Rough figures, taken from calculations and perturbed at random

formula  case  method  E_B (neutral) [eV]
monoclinic HfO2  interstitial O atom immediately neighbouring the Si_Hf substitutional defect  approximate HSE06  1.15